Estimates from a network trained on simulations for known or invented materials (not simulated directly):

compound & space group & theory & remark & top optical phonon [cm-1] \\
\hline
PuO$_3$ & Pnma & ML-PBEsol+U & without LO-TO splitting & 786 \\
Dy3ErFe3CoO12 & P-1 & ML-r2SCAN+U & without LO-TO splitting & 683 \\
NaPtMnO$_6$ & C2/c & ML-DFT-r2SCAN & without LO-TO splitting & 675 \\
Na$_4$CoTeO$_6$ & P2/c & ML-r2SCAN+U+rVV10 & without LO-TO splitting & 669 \\
NaNb$_2$O$_5$ & C2/m & ML-DFT-HSE06 & without LO-TO splitting & 884 \\
As2Te3 & Pnnm & ML-r2SCAN+rVV10 & without LO-TO splitting & 218 \\
TiFe$_2$ & I4$_1$/amd & ML-DFT-r2SCAN & without LO-TO splitting & 315 \\
NiCrO$_4$·H$_2$O & C2/c & ML-r2SCAN+U & without LO-TO splitting & 3290 \\
Sc$_3$TeI$_7$ & P3m1 & ML-r2SCAN+rVV10 & without LO-TO splitting & 271 \\
MgPtCu2 & I4/mmm & ML-DFT-r2SCAN & without LO-TO splitting & 279 \\
VSeF$_3$ & P2$_1$/c & ML-r2SCAN+U & without LO-TO splitting & 584 \\
RbK3Os2O6 & P-3, no. 147 & ML-DFT-r2SCAN & without LO-TO splitting & 849 \\
YInS$_3$ & P2$_1$/m & ML-r2SCAN+rVV10 & without LO-TO splitting & 366 \\
ZnHgB$_{15}$SbSe$_2$Br$_{16}$ & Cmm2 & ML-r2SCAN+D4 & without LO-TO splitting & 1100 \\
Gd$_3$NiO$_6$ & P$\bar{1}$ & ML-DFT-r2SCAN & without LO-TO splitting & 630 \\
F5RbTi & P1, no. 1 & ML-DFT-r2SCAN & without LO-TO splitting & 686 \\